Please note that all values here are machine-learned estimates of the indicated method's results, not actual calculations or measurements. Some random noise has been added.

Estimated r²SCAN relaxed separation work for a layer of Pt (001) on a substrate of ZnO (10-10) (wurtzite type) with F impurities at 4.8e14 cm⁻² sandwiched between them (remark: not checked against measurements): about 0.53 J m-2.
For Sn (100) on TiSi2 (001) (C54 structure) with N impurities at 1.0e15 cm⁻² between them (remark: not checked against measurements), the separation energy per unit area (after relaxation, impurity kept on the side that minimizes the energy) expected from estimated r²SCAN is about 0.3 J m-2.
Estimated r2SCAN+rVV10 | an interface holding 1.3e15 Cl atoms per square centimetre between Sb (0001) and Ta2O5 (100) (B-type pentoxide type) (remark: this method failed a lab check: a work of adhesion's change between two substrates) | relaxed work of separation (cost per unit area of detaching the film, with the impurity on the more favourable face) | 0.5 J m-2
With estimated r²SCAN, the work of separation (relaxed separated slabs minus the joined interface, per unit area, with the impurity on its preferred side) for Pt (111)/PtCoO2 (01-12) (delafossite type) with F at a coverage of 0.20 ML between film and substrate (remark: not checked against measurements) is 1.1 J m-2.
Note that the estimated r²SCAN film-substrate work of separation (including relaxation, with the impurity remaining on the surface where it is more stable) for W (110) in contact with NbC (110) (rock salt type) across an interface containing 2.4e14 O atoms per square centimetre (remark: not checked against measurements) is 3.49 J m-2.
This section concerns Ga (010) on WSi-terminated W5Si3 (110) (W5Si3 type) with B at a coverage of 1.29 ML between them (remark: this method has passed no lab check, and failed one on pairs that react), whose relaxed work of separation (impurity left on the energetically preferred surface) in estimated r2SCAN+rVV10 is 2.13 J m-2.
Checked the estimated r2SCAN+rVV10 relaxed separation energy per unit area for Pb (001) on NiSi (011) (MnP type) with 10.6 Mn atoms per square nanometre between them (remark: this method has passed no lab check, and failed one on pairs that react) and got 2.2 J m-2.
